{"compound": "Cu2YBi3O8", "space_group": "P4mm", "method": "ML-r2SCAN shifted to the HSE06 gap", "η_max of an ideal 0.5 μm thick solar cell (direct transitions only) [%]": 8.1}